Approximate values from a learned model for known or invented materials (not calculations)

compound	symmetry	case	functional	remark	result
monoclinic Ac₂PrYTa₂Nb₂O₁₆	P2₁/c	-	ML-r2SCAN	-	hole density of states mass 5.1 m_e
Mg3TcH7	P63/mmc	-	ML-r2SCAN shifted to the HSE06 gap	-	efficiency of an ideal solar cell 0.5 μm thick by direct absorption 0.1 %
trigonal RbV₂AsO₈	P3̄	-	ML-r2SCAN shifted to the HSE06 gap	-	birefringence at long wavelengths 0.054
Ba(OH)At	R3	-	ML-r2SCAN+rVV10 and r2SCAN	-	highest polar longitudinal frequency 3455 cm-1
orthorhombic Ba-Ca-Bi compound Ba₂CaBi₂	Cmc2₁	La_Ca	ML-HSE06	further charges may be stable	transition level below conduction band (+1/0) 0.02 eV
triclinic AgNiMnB₂ (silver nickel manganese boride)	P1	-	ML-r2SCAN	-	plasmonic quality −ε1/ε2 at 633 nm 0.07
cubic Fr₂PoCl₆	Fm3̄m	-	ML-r2SCAN+rVV10	-	hole density of states mass 9.3 m_e
ZrSc3Ta3Nb9N16	P31m	-	ML-r2SCAN	-	mean sound speed 5.21 km/s
tetragonal Sr-Ga-Au compound SrGa₄Au₈	I4/mmm	-	ML-r2SCAN	-	reflectance (650 nm) 75.7 %
tetragonal Ba₂Sr₂AsPO	I4̄	-	ML-r2SCAN	-	largest harvesting figure 0.76 GPa
tetragonal SrNb₂GaGe (strontium niobium gallium germanide)	P4/nmm	-	ML-r2SCAN	-	Debye temperature 281 K
orthorhombic Pt-Ba-Ni compound PtBaNi	Pbca	-	ML-r2SCAN	-	vibrational free energy (50 K) 19.8 meV/atom
Mg4CdSe5	R3m	-	ML-r2SCAN+rVV10	-	mean phonon frequency 179 cm-1
Rb4H2O	Pbam	-	ML-r2SCAN shifted to the HSE06 gap	-	refractive index at 589 nm (along c) 1.71
orthorhombic BiO₂(CO₃)	Imm2	-	ML-r2SCAN+rVV10	-	formation energy with spin-orbit coupling -0.99 eV/atom
SrMn2(P2O7)2	P-1	-	ML-r2SCAN+U	-	elastic constant (C44) 43.3 GPa
Zn(0001) on Ca-ended CaSnO3(010) (orthorhombic perovskite structure)	-	-	ML-r2SCAN+rVV10	this method failed a lab check	contact angle 69 degrees
hexagonal Ba-Zr-Cu-Sc compound BaZrCu₄Sc₂	P6̄m2	-	ML-r2SCAN	-	longitudinal sound speed 4.13 km/s
La2YRu2	C2/c	-	ML-r2SCAN	-	Poisson ratio 0.346
monoclinic Ni-Pt-Sn compound NiPtSn₂	P2₁/m	neutral V_Pt, platinum chemical potential at its upper limit	ML-r2SCAN	-	unrelaxed formation energy 2.03 eV
orthorhombic LiDyW₂O₈ (lithium dysprosium tungsten oxide)	Fmmm	-	ML-r2SCAN+U	4f levels left out	estimated least direct gap 4.21 eV
trigonal Be₉ZnCd₂Te₁₂ (beryllium zinc cadmium telluride)	P3m1	-	ML-r2SCAN	-	cohesive energy 3.13 eV/atom
monoclinic K₂₁Sc₇Sn₃O₂F₄₄	P2₁/c	-	ML-r2SCAN	-	elastic constant (C13) 24 GPa
Sr2MnO2F2	P-4m2	-	ML-r2SCAN	-	cohesive energy with spin-orbit coupling 5.20 eV/atom